Estimated by a model fitted to DFT

With ML-predicted HSE06, we obtain for Ga on N's site next to a vacancy of B in cubic BN a binding energy for all-neutral constituents of 6.99 eV.

With ML-HSE06, we obtain for the nearest-neighbour pair of a vacancy on the N sublattice and the Hf-on-Ga substitution in wurtzite GaN a fixed-charge binding energy (q = 0) of 1.16 eV.

Calculations on the F_O-Li_In complex in cubic In2O3 with ML-estimated HSE06 (remark: shallow levels aren't counted) yield an energy of the 0/-1 transition above the valence band top of 0.92 eV.

Calculations on S on O's site next to Ta on Sn's site in rutile SnO2 with surrogate HSE06 (remark: shallow levels aren't counted) yield a transition level below conduction band (+7/+5) of 2.35 eV.

With ML-estimated HSE06, we obtain for the nearest-neighbour pair of Nb at a site normally held by Ga and interstitial Fe in cubic GaAs an association energy for Nb_Ga(+1) + Fe_i(+1) → Nb_Ga–Fe_i(+2) of 0.04 eV.

With surrogate r2SCAN, we obtain for S on the O site paired with a O vacancy in charge state 0 in ZrO2 (tetragonal) a diffusion barrier of 2.35 eV.

With ML-predicted r2SCAN, we obtain for the +1 state of Hf_i in CaF2 (Fm-3m) (fluorite-type) a migration barrier of 1.92 eV.

Calculations on the first-neighbour pair formed by a single O atom replacing C and Co at an interstitial site in 3C-SiC (F-43m) with surrogate HSE06 (remark: shallow levels aren't counted) yield a transition level for +2/+1 relative to the VBM of 1.02 eV.

Calculations on Au in interstitial configuration [+1] in zinc-blende InP with ML-r2SCAN yield a migration barrier of 0.65 eV.

Calculations on a nearest-neighbor pair of a Si_Hf substitution and bromine in place of one oxygen atom in ferroelectric orthorhombic HfO2 with ML-predicted HSE06 (remark: shallow levels aren't counted) yield a (+4/+3) level measured from the valence band maximum of 0.47 eV.

Calculations on K at a site normally held by Al next to substitutional F on the O site in corundum (Al2O3) with surrogate HSE06 (remark: shallow levels aren't counted) yield an energy of the +1/0 transition above the valence band top of 1.3 eV.

With ML-predicted r2SCAN, we obtain for interstitial C in the +2 charge state in zinc-blende ZnTe a diffusion barrier of 0.69 eV.

Calculations on Ag on Ga's site next to interstitial K in zinc-blende GaP with ML-estimated HSE06 (remark: shallow levels aren't counted) yield a transition level above valence band (0/-1) of 0.44 eV.

Calculations on the As_Si-Y_Si pair in α-quartz SiO2 with estimated HSE06 yield a binding energy (attraction positive) for As_Si(+1) + Y_Si(-1) → As_Si–Y_Si(0) of 1.57 eV.

With ML-estimated HSE06, we obtain for Mo on S's site next to Si on Mo's site in 2H-MoS2 a neutral binding energy of 1.67 eV.

Calculations on Ta interstitial with charge +3 in hexagonal La2O3 with ML-r2SCAN yield a kinetic barrier to long-range diffusion of 1.81 eV.

With ML-estimated HSE06, we obtain for the Fe_Al-Al_i pair in wurtzite AlN (P63mc) a binding energy associated with Fe_Al(-1) + Al_i(-1) → Fe_Al–Al_i(-2) of 1.48 eV.

Calculations on a single Y atom replacing Mg with the O vacancy as its nearest neighbour in rock-salt MgO with surrogate HSE06 (remark: shallow levels aren't counted) yield a +2/+1 thermodynamic level (from VBM) of 3.1 eV.

Calculations on carbon migration by the vacancy mechanism in HfSiO4 (I41/amd) (zircon-type, on O's site, paired with a vacancy of O, charge +2) with surrogate r2SCAN yield a migration barrier of 2.47 eV.

With ML-estimated HSE06, we obtain for Cl on Si's site next to interstitial C in silicon a binding energy, neutral complex from neutral partners of 2.83 eV.

With estimated HSE06, we obtain for the first-neighbour pair formed by Al at a site normally held by Ge and Co on the Ge sublattice in germanium (remark: shallow levels aren't counted) a transition level above valence band (0/-1) of 0.12 eV.

With ML-estimated HSE06, we obtain for Hf(i)(0) in BeO (wurtzite) an activation energy for migration of 1.83 eV.

With estimated HSE06, we obtain for the nearest-neighbour pair of the As monovacancy and the Ga-on-B substitution in cubic BAs (F-43m) a pair binding energy for a Fermi level at the valence band's top of 1.4 eV.

Calculations on Mg substituting for In adjacent to substitutional Si on the As site in CuAu-I ordered InGaAs2 (P-4m2) (an ordered alloy) with ML-estimated HSE06 (remark: shallow levels aren't counted) yield a -1/-2 level below the conduction band minimum of 0.24 eV.